Estimated by a model fitted to DFT

According to surrogate r2SCAN+rVV10, the Au(111)/Zr-ended Zr₂SnC(0001) (211 MAX structure) interface (remark: this method has passed no lab check, and failed one on pairs that react) has an ideal work of separation (W_sep) of 3.9 J/m2.
At the surrogate r2SCAN+rVV10 level, P63/mmc Sr(0001) on P63/m Si3N4(10-10) (remark: this method failed a lab check: work of separation) shows a separation work of 2.5 J/m2.
At the surrogate r2SCAN+rVV10 level, Fd-3m HfMo2(111) on F-43m HoAuSn(110) (remark: this method failed a lab check: work of separation) shows a separation work of 3.4 J/m2.
At the surrogate r2SCAN+rVV10 level, the Ti₂C(111)/LaRh₂(111) interface shows a separation work of 3.2 J/m2.
At the surrogate r2SCAN+rVV10 level, Pnma Ru4Si3(001) on I-42d AgGaS2(110) (remark: this method failed a lab check: work of separation) shows a separation work of 1.8 J/m2.
At the surrogate r2SCAN+rVV10 level, the Pd(110)/RhTe(101̄0) interface shows a separation work of 2.5 J/m2.
At the surrogate r2SCAN+rVV10 level, Pm-3m NbRh3(100) on Cmc21 Bi2GeO5(100) (remark: this method failed a lab check: work of separation) shows a separation work of 3 J/m2.
At the surrogate r2SCAN+rVV10 level, the NbGa₃(001)/MoB₂(101̄4) interface shows a separation work of 3.1 J/m2.
At the surrogate r2SCAN+rVV10 level, the Ce(001)/TiSi(110) (FeB structure) interface (remark: this method has passed no lab check, and failed one on pairs that react) shows an ideal work of separation (W_sep) of 2.5 J/m2.
At the surrogate r2SCAN+rVV10 level, Pm-3m ThRh3(110) on P63mc InN(11-20) (remark: this method failed a lab check: work of separation) shows a separation work of 2.8 J/m2.
At the surrogate r2SCAN+rVV10 level, the Cu₃Al(100)/Mg(101̄0) interface shows a separation work of 2 J/m2.
According to surrogate r2SCAN+rVV10, the Ag(001)/HfC(110) (rock salt structure) interface (remark: this method has passed no lab check, and failed one on pairs that react) has an ideal work of separation (W_sep) of 2.4 J/m2.